Estimated by a model fitted to DFT

ML-estimated HSE06 run on 4H-silicon carbide, F_i-Ni_C complex (remark: shallow levels aren't counted) finished: (0/1+) CTL above the VBM = 1.28 eV
surrogate HSE06 run on m-hafnium oxide, O_i-Re_Hf complex finished: pair binding energy (positive if bound) for (Re_Hf–O_i)^0 formed from Re_Hf^2+ + O_i^2- = 1.33 eV